# A fitted model's guesses (not simulated directly)

Calculations on orthorhombic Na6Al2Pd3Se6S2 (Cmc21) (T = 300 K) with ML-r²SCAN yield a phonon thermal conductivity of the isotopically pure crystal of 0.8 W/mK.
Calculations on orthorhombic CuMg14ZnO16 (Cmmm) (T = 300 K) with ML-r2SCAN+U yield a phonon thermal conductivity of the isotopically pure crystal of 19 W/mK.